Machine-learning estimates, not calculations

Q: What does estimated r2SCAN meta-GGA give for C_i migration in aluminum arsenide (+2 charge state)?
A: The migration barrier is 0.96 eV.

Q: What does estimated HSE06 hybrid DFT give for Sn_i migration in orthorhombic yttrium fluoride (neutral)?
A: The migration barrier is 0.7 eV.

Task: estimate the ML-estimated r2SCAN meta-GGA result for Ti_i migration in rutile tin dioxide (+2 charge state).
Answer: migration barrier 1.1 eV

Task: estimate the surrogate r2SCAN meta-GGA result for diffusion of the Te_O-Va_O complex in polar orthorhombic hafnium oxide (+2 charge state).
Answer: migration barrier 2.68 eV

Q: What does ML-estimated r2SCAN meta-GGA give for Cr_i migration in bulk 2H-tungsten disulfide (+1 charge state)?
A: The migration barrier is 0.96 eV.

Task: estimate the surrogate r2SCAN meta-GGA result for C_i migration in germanium (+2 charge state).
Answer: migration barrier 0.7 eV

Q: What does estimated HSE06 hybrid DFT give for diffusion of the Ca_Ti-Va_Ti complex in anatase titanium dioxide (-6 charge state)?
A: The migration barrier is 2.3 eV.

Q: What does estimated r2SCAN meta-GGA give for diffusion of the Te_N-Va_N complex in β-silicon nitride (+2 charge state)?
A: The migration barrier is 4.9 eV.

Q: What does ML-r2SCAN meta-GGA give for Cl migration by the vacancy mechanism in GaAs in F-43m (zinc-blende, on As's site, paired with a vacancy of As, charge +3)?
A: The migration barrier is 2.33 eV.

Q: What does estimated r2SCAN meta-GGA give for Cr migration by the interstitial mechanism in InGaAs2 in P-4m2 (ordered zinc-blende, charge +3)?
A: The migration barrier is 0.99 eV.

Task: estimate the ML-HSE06 hybrid DFT result for H_i migration in zinc telluride (+1 charge state).
Answer: migration barrier 0.54 eV

Task: estimate the ML-HSE06 hybrid DFT result for diffusion of the Ni_C-Va_C complex in 4H-silicon carbide (+1 charge state).
Answer: migration barrier 4.79 eV

Task: estimate the ML-estimated r2SCAN meta-GGA result for Fe_i migration in α-quartz silica (neutral).
Answer: migration barrier 0.38 eV

Q: What does ML-estimated r2SCAN meta-GGA give for diffusion of the Zn_N-Va_N complex in WC-type tantalum nitride?
A: The migration barrier is 4.28 eV.

Task: estimate the ML-predicted HSE06 hybrid DFT result for I migration by the interstitial mechanism in ZrSiO4 in I41/amd (zircon-type, charge -1).
Answer: migration barrier 0.24 eV

Q: What does ML-r2SCAN meta-GGA give for diffusion of the Cl_N-Va_N complex in zinc-blende boron nitride (+3 charge state)?
A: The migration barrier is 6.87 eV.

Task: estimate the ML-estimated r2SCAN meta-GGA result for vanadium migration by the interstitial mechanism in ZnO in P63mc (wurtzite, charge +1).
Answer: migration barrier 0.98 eV

Task: estimate the ML-predicted r2SCAN meta-GGA result for diffusion of the Bi_Rh-Va_Rh complex in rhodium.
Answer: migration barrier 2.08 eV

Q: What does estimated HSE06 hybrid DFT give for Mo_i migration in cadmium telluride (neutral)?
A: The migration barrier is 0.75 eV.

Q: What does ML-HSE06 hybrid DFT give for Pd_i migration in α-quartz germanium dioxide (+1 charge state)?
A: The migration barrier is 0.46 eV.

Q: What does ML-HSE06 hybrid DFT give for diffusion of the Al_C-Va_C complex in diamond-cubic carbon (+1 charge state)?
A: The migration barrier is 8.55 eV.

Task: estimate the ML-predicted HSE06 hybrid DFT result for Ca migration by the vacancy mechanism in Sc2O3 in Ia-3 (bixbyite, on Sc's site, paired with a vacancy of Sc, charge -4).
Answer: migration barrier 2.54 eV

Q: What does ML-HSE06 hybrid DFT give for Sn_i migration in hexagonal lanthanum oxide (+2 charge state)?
A: The migration barrier is 1.16 eV.

Q: What does ML-estimated r2SCAN meta-GGA give for Te_i migration in monoclinic zirconia (-2 charge state)?
A: The migration barrier is 1.93 eV.